Estimated by a model fitted to DFT

When I4/mmm Rb2CaH4(001) on Pca21 PtGeSe(100) is calculated with ML-predicted r²SCAN+rVV10, the interface separation energy is 0.7 J/m2.
We ran ML-predicted r²SCAN+rVV10 on P21/m Nb2Se3(10-1) on P-3m1 SrZn2P2(0001) (remark: this method failed a lab check: work of separation) and found that its interface separation energy is 0.5 J/m2.
We ran ML-predicted r²SCAN+rVV10 on Fm-3m Co2FeAl(111) on Cmce LaOS(110) (remark: this method failed a lab check: work of separation) and found that its interface separation energy is 2.1 J/m2.
When a cubic YP(100)/MAX-phase Zr2InN(0001) junction is calculated with ML-predicted r²SCAN+rVV10, the interface separation energy is 2.6 J/m2.
When the NaCl(110) (rock salt type)/Au(111) interface is calculated with ML-predicted r²SCAN+rVV10 (remark: this method failed a lab check: a work of adhesion's change between two substrates), the work of interfacial separation per unit area is 0.5 J/m2.
When a tetragonal ZrSiSe(001)/hexagonal Mg(0001) junction is calculated with ML-predicted r²SCAN+rVV10, the interface separation energy is 0.7 J/m2.
When P63/mmc Ti2GaC(0001) on Im-3m Ta(111) is calculated with ML-predicted r²SCAN+rVV10, the interface separation energy is 4.1 J/m2.
We ran ML-predicted r²SCAN+rVV10 on a rhombohedral RbHoS2(11-20)/cubic AlP(110) junction and found that its interface separation energy is 0.7 J/m2.
We ran ML-predicted r²SCAN+rVV10 on a cubic NdSe(100)/hexagonal NbAu2(10-10) junction and found that its interface separation energy is 2.4 J/m2.
When a L21 Co2MnAl(100)/tetragonal Ca2ZnN2(001) junction is calculated with ML-predicted r²SCAN+rVV10 (remark: this method failed a lab check: work of separation), the interface separation energy is 2 J/m2.
We ran ML-predicted r²SCAN+rVV10 on a rhombohedral HgIn(01-12)/orthorhombic Mg2SiO4(100) junction (remark: this method failed a lab check: work of separation) and found that its interface separation energy is 0.7 J/m2.
When a trigonal La2O2Se(0001)/α-Mg3Sb2(10-11) junction is calculated with ML-predicted r²SCAN+rVV10, the interface separation energy is 0.7 J/m2.
When C2/m TaSb2(001) on P42/mnm V8N(100) is calculated with ML-predicted r²SCAN+rVV10, the interface separation energy is 4.2 J/m2.
We ran ML-predicted r²SCAN+rVV10 on an orthorhombic RuSb2(010)/trigonal Mg3Nb6O11(01-12) junction and found that its interface separation energy is 1.4 J/m2.
We ran ML-predicted r²SCAN+rVV10 on a hexagonal NiSb(10-11)/hexagonal Ru(10-10) junction and found that its interface separation energy is 3.3 J/m2.
We ran ML-predicted r²SCAN+rVV10 on Im-3m Nb(110) on R-3m TlSbTe2(11-20) (remark: this method failed a lab check: work of separation) and found that its interface separation energy is 2.1 J/m2.
When a L12 Ni3Si(110)/rhombohedral Al2O3(01-12) junction is calculated with ML-predicted r²SCAN+rVV10 (remark: this method failed a lab check: work of separation), the interface separation energy is 1.7 J/m2.
We ran ML-predicted r²SCAN+rVV10 on a cubic Ba3SnO(100)/hexagonal YB2(11-20) junction and found that its interface separation energy is 1.7 J/m2.
We ran ML-predicted r²SCAN+rVV10 on an orthorhombic CoB(210)/NaCl-type HoN(100) junction (remark: this method failed a lab check: work of separation) and found that its interface separation energy is 2.1 J/m2.
When a hexagonal MoN(10-10)/hexagonal NbN(10-10) junction is calculated with ML-predicted r²SCAN+rVV10, the interface separation energy is 3.4 J/m2.
When a trigonal Ge2Sb2Te5(0001)/hexagonal Si3N4(10-10) junction is calculated with ML-predicted r²SCAN+rVV10, the interface separation energy is 0.8 J/m2.
We ran ML-predicted r²SCAN+rVV10 on a trigonal CaCd2As2(0001)/cubic Li3Sb(111) junction and found that its interface separation energy is 1.2 J/m2.
We ran ML-predicted r²SCAN+rVV10 on P63/mmc Tm(0001) on R-3m KErS2(10-11) (remark: this method failed a lab check: work of separation) and found that its interface separation energy is 1.5 J/m2.
We ran ML-predicted r²SCAN+rVV10 on an orthorhombic Pd7Se4(010)/tetragonal PrOI(001) junction (remark: this method failed a lab check: work of separation) and found that its interface separation energy is 0.4 J/m2.